Neural-network predictions for materials that may not exist.

Calculations on Cr₂NiO₁₄Ti₄ (#162) with ML-DFT-r2SCAN (remark: without LO-TO splitting) yield a highest-frequency Γ mode without LO–TO splitting of 798 cm⁻¹.
With ML-r²SCAN+U, we obtain for Fe(BF4)2 (C2/c) (remark: without LO-TO splitting) a highest-frequency Γ mode without LO–TO splitting of 1247 cm⁻¹.
Calculations on Al₂S₄Sr (#11) with ML-r²SCANh (remark: without LO-TO splitting) yield a highest-frequency Γ mode without LO–TO splitting of 511 cm⁻¹.
With ML-DFT-r2SCAN, we obtain for Ca₂CuO₃ (#9) (remark: without LO-TO splitting) a highest-frequency Γ mode without LO–TO splitting of 578 cm⁻¹.
Calculations on Be₃P₃Pt₆Tc (#132) with ML-DFT-r2SCAN (remark: without LO-TO splitting) yield a highest-frequency Γ mode without LO–TO splitting of 549 cm⁻¹.
With ML-DFT-r2SCAN, we obtain for GaAlWO6 (P-31c) (remark: without LO-TO splitting) a highest-frequency Γ mode without LO–TO splitting of 857 cm⁻¹.
With ML-r²SCAN+U, we obtain for KCo(HCCa₂)₃ (#15) (remark: without LO-TO splitting) a highest-frequency Γ mode without LO–TO splitting of 1290 cm⁻¹.
Calculations on Al₂CaHfO₆ (#2) with ML-r²SCAN+U (remark: without LO-TO splitting) yield a highest-frequency Γ mode without LO–TO splitting of 845 cm⁻¹.
With ML-DFT-r2SCAN, we obtain for Sc2Pd5Si3 (Cmc21) (remark: without LO-TO splitting) a highest-frequency Γ mode without LO–TO splitting of 383 cm⁻¹.
Calculations on La₄O₇S₃Si₂ (#141) with ML-DFT-r2SCAN (remark: without LO-TO splitting) yield a highest-frequency Γ mode without LO–TO splitting of 999 cm⁻¹.
With ML-DFT-r2SCAN, we obtain for Pt₂Re₃ (#127) (remark: without LO-TO splitting) a highest-frequency Γ mode without LO–TO splitting of 223 cm⁻¹.
Calculations on Ag3RuCl6 (P21/c) with ML-r²SCAN+rVV10 (remark: without LO-TO splitting) yield a highest-frequency Γ mode without LO–TO splitting of 322 cm⁻¹.
Calculations on BaCo₂O₁₂Rb₂V₃ (#65) with ML-r²SCAN+U (remark: without LO-TO splitting) yield a highest-frequency Γ mode without LO–TO splitting of 940 cm⁻¹.
Calculations on ordered ZnTe₀.₂₅S₀.₇₅ (#31) with ML-r²SCAN+rVV10 (remark: without LO-TO splitting) yield a highest-frequency Γ mode without LO–TO splitting of 323 cm⁻¹.
With ML-r²SCAN+U, we obtain for FeO₆Sr₂W (#14) (remark: without LO-TO splitting) a highest-frequency Γ mode without LO–TO splitting of 825 cm⁻¹.
With ML-DFT-r2SCAN, we obtain for Sm2Sr2SiO7 (P-421m) (remark: without LO-TO splitting) a highest-frequency Γ mode without LO–TO splitting of 934 cm⁻¹.
Calculations on MgNi₇S₁₆ (#148) with ML-r²SCAN+rVV10 (remark: without LO-TO splitting) yield a highest-frequency Γ mode without LO–TO splitting of 465 cm⁻¹.
Calculations on O₁₄Os₃Sn₁₅ (#8) with ML-DFT-r2SCAN (remark: without LO-TO splitting) yield a highest-frequency Γ mode without LO–TO splitting of 650 cm⁻¹.
Calculations on Al₄CN₂O (#121) with ML-DFT-r2SCAN (remark: without LO-TO splitting) yield a highest-frequency Γ mode without LO–TO splitting of 828 cm⁻¹.
Calculations on CoSbTe₆Ti (#102) with ML-r²SCAN+U (remark: without LO-TO splitting) yield a highest-frequency Γ mode without LO–TO splitting of 255 cm⁻¹.
With ML-r²SCAN+U, we obtain for Ca₃CuF₁₆Zn₄ (#15) (remark: without LO-TO splitting) a highest-frequency Γ mode without LO–TO splitting of 529 cm⁻¹.
With ML-r²SCAN+U, we obtain for CrO₆TeZn (#163) (remark: without LO-TO splitting) a highest-frequency Γ mode without LO–TO splitting of 729 cm⁻¹.
Calculations on KAuO2F2 (Ama2) with ML-DFT-r2SCAN (remark: without LO-TO splitting) yield a highest-frequency Γ mode without LO–TO splitting of 867 cm⁻¹.
Calculations on NiCrTi4O12 (C2) with ML-r²SCAN+U (remark: without LO-TO splitting) yield a highest-frequency Γ mode without LO–TO splitting of 848 cm⁻¹.